Approximate values from a learned model for materials that may not exist

formula	symmetry	case	functional	remark	result
(010)-oriented triclinic Na$_6$TaSb$_{17}$O$_{48}$ surface	P1, triclinic	-	ML-r2SCAN	-	surface energy γ 1.24 J m-2
interface of In$_x$Al$_{1-x}$P (x = 0.75) with Si, (001) orientation, at the in-plane lattice constant of Si$_{0.75}$Ge$_{0.25}$	-	-	ML-HSE06 + spin-orbit coupling	this method failed a lab check	VBM of In$_{0.75}$Al$_{0.25}$P relative to Si -0.04 eV
SrAc2S4	I41/amd	-	ML-HSE06	-	E$_f$ -2.33 eV per atom
monoclinic Ca$_4$MgIn$_7$Ni$_4$	C2/m, monoclinic	-	ML-r2SCAN	-	shear modulus μ 31.3 GPa
cubic MnPd$_7$	Fm$\bar{3}$m, cubic	diffusion of interstitial Pd, path: the easiest	ML-r2SCAN on a learned potential's paths	-	diffusion energy barrier 0.35 eV
orthorhombic Sc$_{11}$Al$_4$Ga$_{10}$Sn$_3$Ru$_4$	Pmm2, orthorhombic	-	ML-r2SCAN	-	shear modulus μ 66 GPa
orthorhombic BeInGaO$_4$	Pnma, orthorhombic	-	ML-r2SCAN	-	m$_e$* 0.32 m₀
rhombohedral Rb$_2$Pd$_3$PtO$_6$	R$\bar{3}$m, rhombohedral	temperature: 300	ML-r2SCAN	-	average lattice thermal conductivity κ$_L$ at 300 K without isotope scattering (Boltzmann transport equation, r2SCAN) 8.4 W/mK